Estimates, from a fitted model

For each compound: ML-estimated band gap [eV]; ML-estimated enthalpy of formation from the elements [eV/at.]; ML-estimated volume per atom [Å³ per atom]
Pr2GeS5: 2.38, -1.69, 23
Sr3Mn2OsO9: 0.57, -2.40, 12.3
Sr2MgSn2O7: 4.21, -2.64, 13.0
Y2V2IO9: 3.12, -2.85, 14.7
MnTlW2O8: 2.59, -2.06, 13.9
Fe2Co0.08Ni0.92P2O8: 2.95, -2.10, 11.1
monoclinic Mg2TeSO7 [P2_1]: 5.25, -2.12, 12.6
Rb2BaSb2Se11: 1.67, -0.70, 31
Mg2CdAs2: 1.09, -0.56, 22
Cu0.87Mn0.13SeO3: 2.51, -0.98, 13.0
BaCu2PtS4: 1.45, -0.85, 21
RhFe(BiO3)2: 1.66, -1.30, 13.0
Na2Rh2SiS6: 1.61, -0.86, 19.6
LiSc0.25Ga0.75O2: 5.37, -2.55, 10.8
Na2PrSbSe4: 1.44, -1.25, 27
Te2W3S7Br10: 1.70, -0.47, 29
YSnAgSe4 [P21/c]: 1.17, -0.98, 26
Ni0.25Mg0.75O: 4.41, -2.63, 9.3
K0.15Na0.85LuP2S6: 2.96, -1.06, 22
Al0.29Ga1.71O3: 5.16, -2.43, 10.4
AgTaSiO5: 3.87, -2.55, 12.5
trigonal Zr0.95Hf0.05O2 [P-3m1]: 5.29, -3.82, 11.5
AgAl2SbTe2 [I-4m2]: 1.58, -0.38, 29
LiTbO2: 5.60, -3.20, 13.1
ZrW9IN13: 0.96, -0.51, 12.6
Li3HoV2O8: 3.43, -2.77, 12.1
orthorhombic SrCu2SnSe4 [Ama2]: 1.58, -0.82, 25
Cu0.06Cd0.94TiO3: 3.19, -2.52, 11.5
Ba2AgSi2.25P0.75: 0.43, -0.63, 27
K2Cd8Ru3O15: 1.12, -1.33, 13.3
monoclinic K2Zn2S3 [C2/c]: 3.73, -1.24, 24
cubic LiCdSb [F-43m]: 0.63, -0.44, 24